- ScAsS4 [P-1]: ML-r2SCAN+rVV10 estimated band gap volume deformation potential 1.83 eV
- Be3MgPtO6 [R-3c]: ML-r2SCAN estimated band gap volume deformation potential -2.84 eV
- MgPdTeO6 [P42nm]: ML-r2SCAN estimated band gap volume deformation potential -4.43 eV
- YHf3Tl7W2O17 [P3]: ML-r2SCAN+rVV10 estimated band gap volume deformation potential 4.58 eV
- Hf₈Se₇SO₈ [#198]: ML-r2SCAN estimated band gap volume deformation potential 0.30 eV
- cesium barium tantalum sulfide CsBaTaS₄ [#11]: ML-r2SCAN+rVV10 estimated band gap volume deformation potential 1.41 eV
- Sr3CuRhO6 [C2/c]: ML-r2SCAN estimated band gap volume deformation potential 0.25 eV
- rubidium sulfide RbS₃ [#14]: ML-r2SCAN+rVV10 estimated band gap volume deformation potential 0.98 eV
- C14H12ClHgN11 [P21]: ML-r2SCAN+rVV10 estimated band gap volume deformation potential 0.89 eV
- Ca2(CN2)F2 [P-3m1]: ML-r2SCAN estimated band gap volume deformation potential -3.52 eV
- Y₄Nd₉Pr₃Se₁₈S₆ [#14]: ML-r2SCAN+rVV10 (remark: 4f levels left out) estimated band gap volume deformation potential 2.52 eV
- TaP₂O₇ [#15]: ML-r2SCAN+U estimated band gap volume deformation potential -0.18 eV
- Ge4Te3Se [P63mc]: ML-r2SCAN+rVV10 estimated band gap volume deformation potential 3.59 eV
- Mn3Nb2At9 [P63/mmc]: ML-r2SCAN+rVV10 estimated band gap volume deformation potential 0.89 eV
- SiPtSe₂O₈ [#205]: ML-r2SCAN estimated band gap volume deformation potential -3.73 eV
- Cs2TeS2 [Immm]: ML-r2SCAN estimated band gap volume deformation potential 0.18 eV
- strontium ruthenium nitride Sr₆RuN₅ [#63]: ML-r2SCAN estimated band gap volume deformation potential 0.49 eV
- C₁₈H₂₀As₆N₂Si₂ [#17]: ML-r2SCAN+rVV10 estimated band gap volume deformation potential 1.36 eV
- LiTl2AgSe4 [I-4]: ML-r2SCAN+rVV10 estimated band gap volume deformation potential -1.36 eV
- calcium mercury rhodium oxide Ca₂HgRhO₆ [#12]: ML-r2SCAN estimated band gap volume deformation potential 0.57 eV
- sodium manganese sulfide Na₆MnS₄ [#25]: ML-r2SCAN+rVV10 estimated band gap volume deformation potential -2.01 eV
- NaHfNbO5 [P21/c]: ML-r2SCAN estimated band gap volume deformation potential -1.14 eV
- eringaite (Sc₂Ca₃Si₃O₁₂): ML-r2SCAN estimated band gap volume deformation potential -3.43 eV
- Ca₄N₂Se [#63]: ML-r2SCAN estimated band gap volume deformation potential -0.83 eV
- calcium zinc cobalt chloride CaZnCo₂Cl₈ [#65]: ML-r2SCAN+U estimated band gap volume deformation potential 1.28 eV
- cesium manganese fluoride Cs₄Mn₃F₁₀ [#139]: ML-r2SCAN+U estimated band gap volume deformation potential -2.12 eV
- Sc₂Te₃O₁₂ [#14]: ML-r2SCAN estimated band gap volume deformation potential -5.57 eV
- Eu2NbSi2O7 [P1]: ML-r2SCAN+U estimated band gap volume deformation potential 0.50 eV
- strontium vanadium tin oxide Sr₂VSnO₆ [#63]: ML-r2SCAN+U estimated band gap volume deformation potential 0.91 eV
- Sc₆OF₁₁ [#8]: ML-r2SCAN+U estimated band gap volume deformation potential 0.08 eV
- C28H16Cu2F8N2O10 [P-1]: ML-r2SCAN+rVV10 estimated band gap volume deformation potential 0.13 eV